Compound	Space group	Functional	Remark	Highest phonon wavenumber at q = 0 (without LO–TO splitting) [cm^-1]
monoclinic Y$_{2}$Pt$_{2}$Ge (yttrium platinum germanide)	C2/c, no. 15	ML-DFT-r2SCAN	without LO-TO splitting	202
tetragonal BaBiS$_{2}$F	P4/mmm, no. 123	ML-DFT-r2SCAN	without LO-TO splitting	306
tetragonal NaLiGa$_{2}$Te$_{4}$ (sodium lithium gallium telluride)	I$\bar{4}$, no. 82	ML-DFT-r2SCAN	without LO-TO splitting	293
triclinic La$_{2}$Hf$_{2}$O$_{7}$ (lanthanum hafnate)	P$\bar{1}$, no. 2	ML-DFT-r2SCAN	without LO-TO splitting	749
orthorhombic Ge$_{2}$Si	Pmma, no. 51	ML-r2SCANh	without LO-TO splitting	442
Sr4Au3Al	Pmm2	ML-DFT-r2SCAN	without LO-TO splitting	196
monoclinic CuGa$_{5}$S$_{8}$ (copper gallium sulfide)	C2, no. 5	ML-r2SCAN+rVV10	without LO-TO splitting	396
triclinic YScAg$_{2}$Se$_{3}$S	P$\bar{1}$, no. 2	ML-r2SCAN+rVV10	without LO-TO splitting	295
triclinic Mg$_{3}$CO$_{4}$F$_{2}$	P1, no. 1	ML-DFT-r2SCAN	without LO-TO splitting	1576
monoclinic BaPtTeO$_{6}$	Cc, no. 9	ML-DFT-r2SCAN	without LO-TO splitting	689
orthorhombic Ta$_{2}$WC$_{4}$ (tantalum tungsten carbide)	Ibam, no. 72	ML-DFT-r2SCAN	without LO-TO splitting	840
tetragonal NdScGe (neodymium scandium germanide)	I4/mmm, no. 139	ML-DFT-r2SCAN	without LO-TO splitting	235
monoclinic LuBi$_{3}$O$_{6}$ (lutetium bismuth oxide)	P2$_{1}$/m, no. 11	ML-DFT-r2SCAN	without LO-TO splitting	587
tetragonal Ag$_{2}$MgGeSe$_{4}$	I$\bar{4}$, no. 82	ML-r2SCAN+rVV10	without LO-TO splitting	300
monoclinic Ca(OH)$_{2}$ (calcium hydroxide)	C2/c, no. 15	ML-DFT-r2SCAN	without LO-TO splitting	3775
orthorhombic Sr$_{4}$NH$_{5}$	Immm, no. 71	ML-DFT-r2SCAN	without LO-TO splitting	1016